Approximate values: calculated results with some random noise added.

Estimated electron barrier from the lower sheet into the upper for a bilayer with MgBr2 on top of PtSeS (approximate r2SCAN+rVV10 with HSE06 band edges): 2.7 eV.
For a missing Mo atom in 2H-MoS2 (P63/mmc), approximate HSE06 hybrid DFT gives the transition level above valence band (-1/-2) as about 0.90 eV.
For a bilayer with PdS2 on top of WSe2 (remark: this method failed a lab check: barrier for holes), the approximate r2SCAN+rVV10 with HSE06 band edges hole barrier from the lower sheet into the upper is about 1.0 eV.
The entry for substitutional Sb on Si site 2 (2 Mo and 3 Si neighbors) in layer 1 of the a-Mo0.33Si0.67/Si interface (sample 1) records the approximate r2SCAN (VASP, unrelaxed, k points: 4, spin orbit: False) shift of the electron barrier as -0.06 eV.
The approximate r2SCAN meta-GGA data give the segregation energy per defect for a Σ3(111) grain boundary in Mo with O in hole 1 and S in hole 3 and its roomy atom taken out and S for its tight atom as -1.74 eV.
System: P in place of N at the interface of AlN on GaN(0001) (2.85×10¹⁴ per cm²); functional: approximate r2SCAN meta-GGA; segregation energy (from the interior of AlN): -1.56 eV.
With approximate r2SCAN meta-GGA, the lowest energy found relative to the nearest pair (charge +2, 3.62 Å apart) for Ge incorporated on the Si sublattice complexed with O incorporated on the C sublattice in 4H-SiC is 0.11 eV.
We consider the B-doped a-Ti0.62(Si,Ge)0.38/Si0.5Ge0.5 contact (sample 4, dopant on Ge site 4 in plane 1, next to 5 Ti, 1 Ge and 1 Si), for which the approximate r2SCAN (VASP, relaxed) shift of the electron barrier is 0.0 eV.
The value we adopt for the approximate HSE06 hybrid DFT migration barrier (in all three dimensions) of O-vacancy-assisted migration of O-site F in Al2O3 (R-3c, corundum, triply positive) (remark: The guest and the vacancy have formal charges of one sign, so they may repel, and be kept together only by the definition) is 1.73 eV.
We consider Ta on Mo's site next to a vacancy of Mo in 2H-MoS2 (P63/mmc), for which the approximate HSE06 hybrid DFT binding energy (positive if they attract) (between neutral defects) is about 0.34 eV.
Property: electron barrier; system: Ca5Ge3 on diamond(001) (remark: this method failed its lab check); approximate r2SCAN with HSE06 band edges value: 3.8 eV.
We report the approximate HSE06 hybrid DFT transition level above valence band (+1/0) for Al incorporated on the Ga sublattice complexed with a missing Ga atom in beta-Ga2O3 (remark: Al_Ga–v_Ga(+1) can rearrange into a lower defect; Al_Ga–v_Ga can rearrange into a lower defect) as 0.79 eV.
Turning to sample 4 of the interface between amorphous Ti0.62(Si,Ge)0.38 and the underlying Si0.5Ge0.5 with S-for-Ge substitution in the film (site 6, adjacent to 7 Ti and 2 Si), the approximate r2SCAN (VASP, unrelaxed, k points: 2) shift of the electron barrier amounts to 0.0 eV.
For C incorporated on the O sublattice complexed with P incorporated on the Si sublattice in α-quartz SiO2, approximate HSE06 hybrid DFT gives the binding energy (positive if they attract) (between neutral defects) as 3.88 eV.
With the approximate r2SCAN meta-GGA functional, the partition energy (inside Al0.25Ga0.75As less inside GaAs) for Cu_i at the Al0.25Ga0.75As/GaAs(001) heterointerface (1.56 x 10^14 cm^-2) works out to about -0.03 eV.
In the approximate r2SCAN (VASP, relaxed, cells: 2) description of B substituting for Si in plane 5 (site 1, 4 Si neighbors) at the a-Ti0.50Si0.50/Si interface, sample 5, the segregation energy from the bulk is about -0.4 eV.
The approximate r2SCAN meta-GGA metastable transition level above valence band (-1/-2) for Hf incorporated on the Zr sublattice complexed with Mg incorporated on the Zr sublattice in monoclinic ZrO2 (P21/c) is about -0.06 eV.
We consider Cu_i at the In0.5Ga0.5P/GaAs(001) heterointerface (1.56 x 10^14 cm^-2), for which the approximate r2SCAN meta-GGA segregation energy (from the interior of In0.5Ga0.5P) is about 0.06 eV.
